# Output of a DFT surrogate for materials that may not exist (not calculations)

Sb₁₉Ga₁₂As₆Se₆₃ glass
functional: ML-r²SCAN+D3
remark: a learned potential made the glass
formation energy: -0.27 eV/atom

As₄₅Sb₁₈Se₁₄S₂₃ glass
functional: ML-r²SCAN+D3
remark: a learned potential made the glass
formation energy: -0.01 eV/atom

Sb₁₂Si₄Te₇₁Se₁₃ glass
functional: ML-r²SCAN+D3
remark: a learned potential made the glass
formation energy: 0.04 eV/atom

Y₀.₅₅Si₀.₃₁Sc₀.₀₈Al₀.₀₆O₁.₂₈₇N₀.₂₄₅ glass
functional: ML-r²SCAN
remark: a learned potential made the glass
formation energy: -3.16 eV/atom

amorphous Si62Sr38 oxide
functional: ML-r²SCAN
remark: a learned potential made the glass
formation energy: -3.09 eV/atom

amorphous Y55Si39Al6 oxynitride with 10% N
functional: ML-r²SCAN
remark: a learned potential made the glass
formation energy: -3.23 eV/atom

amorphous Ga11Ge9S80
functional: ML-r²SCAN+D3
remark: a learned potential made the glass
formation energy: -0.18 eV/atom

amorphous Mg62Sb38 oxide
functional: ML-r²SCAN
remark: a learned potential made the glass
formation energy: -2.41 eV/atom

amorphous Sb oxynitride with 35% N
functional: ML-r²SCAN
remark: a learned potential made the glass
formation energy: -1.12 eV/atom

Si₀.₇₇Al₀.₁₂Y₀.₁₁O₁.₀₂₂N₀.₅₇₅ glass
functional: ML-r²SCAN
remark: a learned potential made the glass
formation energy: -2.28 eV/atom

As₂₁Sb₉Se₇₀ glass
functional: ML-r²SCAN+D3
remark: a learned potential made the glass
formation energy: -0.02 eV/atom

24.3Y₂O₃-18.6Al₂O₃-30TiO₂-27.1SiO₂ glass (mol%)
functional: ML-r²SCAN
remark: a learned potential made the glass
formation energy: -3.33 eV/atom

Ge₀.₇₅La₀.₂₅O₀.₉₃₈N₀.₆₂₅ glass
functional: ML-r²SCAN
remark: a learned potential made the glass
formation energy: -1.81 eV/atom

76.5SiO₂-17.3La₂O₃-6.2Ta₂O₅ glass (mol%)
functional: ML-r²SCAN
remark: a learned potential made the glass
formation energy: -3.15 eV/atom

Ge₁₈Te₆Se₃₆S₄₀ glass
functional: ML-r²SCAN+D3
remark: a learned potential made the glass
formation energy: -0.10 eV/atom

Te₀.₆₆Sc₀.₃₄O₁.₀₃₂N₀.₅₃₂ glass
functional: ML-r²SCAN
remark: a learned potential made the glass
formation energy: -1.55 eV/atom

50.8Ta₂O₅-18.6Al₂O₃-30.5SiO₂ glass (mol%)
functional: ML-r²SCAN
remark: a learned potential made the glass
formation energy: -2.96 eV/atom

amorphous Si84Al16 oxynitride with 30% N
functional: ML-r²SCAN
remark: a learned potential made the glass
formation energy: -2.28 eV/atom

As₂₉S₁₁Si₈Te₅₂ glass
functional: ML-r²SCAN+D3
remark: a learned potential made the glass
formation energy: 0.03 eV/atom

Si₀.₇₁Sc₀.₂Y₀.₀₉O₁.₆₉₃N₀.₁₀₈ glass
functional: ML-r²SCAN
remark: a learned potential made the glass
formation energy: -2.99 eV/atom

Ga₁₅Sb₁₂Te₆₅Se₈ glass
functional: ML-r²SCAN+D3
remark: a learned potential made the glass
formation energy: -0.11 eV/atom

Si₀.₄₅Ga₀.₂₈Sc₀.₂₇O₁.₁₅N₀.₃₈₃ glass
functional: ML-r²SCAN
remark: a learned potential made the glass
formation energy: -2.47 eV/atom

amorphous Ta56Si24Mg20 oxide
functional: ML-r²SCAN
remark: a learned potential made the glass
formation energy: -2.95 eV/atom

Si₀.₆₄Y₀.₃₆O₁.₁₉₂N₀.₄₁₉ glass
functional: ML-r²SCAN
remark: a learned potential made the glass
formation energy: -2.71 eV/atom

As₃₄Ge₂₀S₉Te₃₇ glass
functional: ML-r²SCAN+D3
remark: a learned potential made the glass
formation energy: 0.06 eV/atom

26.3Al₂O₃-24.1Ta₂O₅-43.6SiO₂-6TiO₂ glass (mol%)
functional: ML-r²SCAN
remark: a learned potential made the glass
formation energy: -2.99 eV/atom

43.6SiO₂-21.2La₂O₃-35.2MgO glass (mol%)
functional: ML-r²SCAN
remark: a learned potential made the glass
formation energy: -3.26 eV/atom

Si₂₅Sb₂₇As₁₅Se₁₈S₁₅ glass
functional: ML-r²SCAN+D3
remark: a learned potential made the glass
formation energy: -0.13 eV/atom

Si₀.₆₅Al₀.₃₅O₁.₀₇N₀.₅₀₃ glass
functional: ML-r²SCAN
remark: a learned potential made the glass
formation energy: -2.30 eV/atom

Te₁₉Si₁₀Se₇₁ glass
functional: ML-r²SCAN+D3
remark: a learned potential made the glass
formation energy: -0.07 eV/atom

As₃₂Sb₁₇S₅₁ glass
functional: ML-r²SCAN+D3
remark: a learned potential made the glass
formation energy: -0.09 eV/atom

Sb₂₉Ge₂₅As₉Se₃₇ glass
functional: ML-r²SCAN+D3
remark: a learned potential made the glass
formation energy: -0.05 eV/atom